Output of a DFT surrogate for real and hypothetical materials

ML-r2SCAN meta-GGA run on Lu3Ca on amorphous HfO2 (remark: a learned potential made the glass) finished: work of adhesion Wad for rigid separation = 3.67 J/m²
ML-r2SCAN meta-GGA run on film of largely disordered Zn₃Zr on a-HfO₂ (remark: a learned potential made the glass) finished: work of adhesion Wad for rigid separation = 2.45 J/m²
ML-r2SCAN meta-GGA run on film of Ba₃Ga on a-Al₂O₃ (remark: a learned potential made the glass) finished: work of adhesion Wad for rigid separation = 2.33 J/m²
ML-r2SCAN meta-GGA run on film of Zr₃Pd on a-SiO₂ (remark: a learned potential made the glass) finished: work of adhesion Wad for rigid separation = 2.71 J/m²
ML-r2SCAN meta-GGA run on film of Ta₃Ir on a-ZrO₂ (remark: a learned potential made the glass) finished: work of adhesion Wad for rigid separation = 3.69 J/m²
ML-r2SCAN meta-GGA run on film of crystalline TaWC₂ on a-HfO₂ (remark: a learned potential made the glass) finished: work of adhesion Wad for rigid separation = 1.84 J/m²
ML-r2SCAN meta-GGA run on Sb3Be on amorphous HfO2 with 4.5 O/nm² between them (remark: a learned potential made the glass) finished: work of adhesion Wad for rigid separation = 3.02 J/m²
ML-r2SCAN meta-GGA run on film of Ca₃Au on a-Al₂O₃, with 4.5 O/nm² at the interface (remark: a learned potential made the glass) finished: work of adhesion Wad for rigid separation = 2.51 J/m²
ML-r2SCAN meta-GGA run on film of AgZn on a-Al₂O₃ (remark: a learned potential made the glass) finished: work of adhesion Wad for rigid separation = 0.66 J/m²
ML-r2SCAN meta-GGA run on film of crystalline TiAlN₂ on a-SiO₂ (remark: a learned potential made the glass) finished: work of adhesion Wad for rigid separation = 1.21 J/m²
ML-r2SCAN meta-GGA run on film of ReAu on a-SiO₂ (remark: a learned potential made the glass) finished: work of adhesion Wad for rigid separation = 0.10 J/m²
ML-r2SCAN meta-GGA run on crystalline PbZrC2 on amorphous Al2O3 with 7 O/nm² between them (remark: a learned potential made the glass) finished: work of adhesion Wad for rigid separation = 1.83 J/m²
ML-r2SCAN meta-GGA run on film of Nb₃Lu on a-HfO₂ (remark: a learned potential made the glass) finished: work of adhesion Wad for rigid separation = 3.52 J/m²
ML-r2SCAN meta-GGA run on film of Rh₃Ni on a-Al₂O₃ (remark: a learned potential made the glass) finished: work of adhesion Wad for rigid separation = 1.43 J/m²
ML-r2SCAN meta-GGA run on film of Ir₃Y on a-HfSiO₄ (remark: a learned potential made the glass) finished: work of adhesion Wad for rigid separation = 1.79 J/m²
ML-r2SCAN meta-GGA run on film of Nb₃Rh on a-Al₂O₃ (remark: a learned potential made the glass) finished: work of adhesion Wad for rigid separation = 2.57 J/m²